Machine-learning estimates, not calculations

ordered zinc blende GaInAs2, diffusion of interstitial Sc, +1 charge state; ML-estimated r2SCAN meta-GGA; migration barrier 0.94 eV
diamond (C), complex of Pt on a lattice site and O on a lattice site (Pt(C)–O(C)); estimated HSE06 hybrid DFT (remark: shallow levels aren't counted); (-/2-) thermodynamic transition level above the valence band edge 4.25 eV
beta-SiC, complex of interstitial N and a Mg atom occupying a Si lattice site (N(i)–Mg(Si)); ML-estimated HSE06 hybrid DFT (remark: shallow levels aren't counted); (0/-) thermodynamic transition level above the valence band edge 1.31 eV
2H-WSe2, complex of a Te atom occupying a Se lattice site and a F atom occupying a Se lattice site (Te(Se)–F(Se)); surrogate HSE06 hybrid DFT; binding energy (F(Se)^{•} + Te(Se)^{×} → (F(Se)–Te(Se))^{•}, positive means attraction) 0.21 eV